Surrogate-model predictions

crystal & space group & case & functional & result \\
\hline
C & Fd-3m & B on C's site next to Ga on C's site & estimated HSE06 & E_b (positive means attraction) for B(C)^- + Ga(C)^+ -> (B(C)-Ga(C))^0 2.36 eV \\
HfZrO4 & Pc & F on O's site next to In on Hf's site, an ordered alloy & ML-predicted HSE06 & E_b (positive means attraction) for F(O)^+ + In(Hf)^0 -> (F(O)-In(Hf))^+ 0.23 eV \\
4H-SiC & P63mc & Sc on Si's site next to interstitial Cl & ML-estimated HSE06 & E_b (positive means attraction) for neutral pair from neutral constituents 3.77 eV \\
c-indium(III) oxide & - & arsenic–titanium defect pair (As(O)–Ti(In)) & ML-estimated HSE06 & E_b (positive means attraction) for As(O)^5+ + Ti(In)^+ -> (As(O)-Ti(In))^6+ -0.81 eV \\
monoclinic gallium(III) oxide & - & potassium–lanthanum defect pair (K(Ga)–La(Ga)) & ML-predicted HSE06 & E_b (positive means attraction) for K(Ga)^- + La(Ga)^0 -> (K(Ga)-La(Ga))^- 0.43 eV \\
m-hafnia & - & tantalum–carbon defect pair (Ta(Hf)–C(i)) & ML-predicted HSE06 & E_b (positive means attraction) for Ta(Hf)^0 + C(i)^2- -> (Ta(Hf)-C(i))^2- 0.82 eV \\
zinc-blende gallium antimonide & #216 & gallium–titanium defect pair (Ga(Sb)–Ti(Ga)) & surrogate HSE06 & E_b (positive means attraction) for Ga(Sb)^- + Ti(Ga)^+ -> (Ga(Sb)-Ti(Ga))^0 0.56 eV \\
A-lanthana & - & carbon–strontium defect pair (C(O)–Sr(La)) & estimated HSE06 & E_b (positive means attraction) for C(O)^2+ + Sr(La)^- -> (C(O)-Sr(La))^+ 0.57 eV \\
wurtzite gallium(III) nitride & - & strontium–yttrium defect pair (Sr(Ga)–Y(Ga)) & ML-predicted HSE06 & E_b (positive means attraction) for neutral pair from neutral constituents 0.01 eV \\
boron nitride & #216 & beryllium–lanthanum defect pair (Be(B)–La(B)) & ML-predicted HSE06 & E_b (positive means attraction) for Fermi energy at the valence band edge 1.69 eV \\
anatase titania & #141 & lithium–nitrogen defect pair (Li(Ti)–N(O)) & estimated HSE06 & E_b (positive means attraction) for Li(Ti)^3- + N(O)^- -> (Li(Ti)-N(O))^4- -0.5 eV \\
diamond cubic Si & Fd-3m & Ga on Si's site next to interstitial vanadium (V, which isn't a vacancy) & ML-predicted HSE06 & E_b (positive means attraction) for Ga(Si)^- + vanadium(i)^+ -> (Ga(Si)-vanadium(i))^0 0.66 eV \\